# Values estimated by a neural network for known or invented materials

CaVAsO₆ (space group No. 163) by ML-DFT (r2SCAN) -> bulk modulus B 125 GPa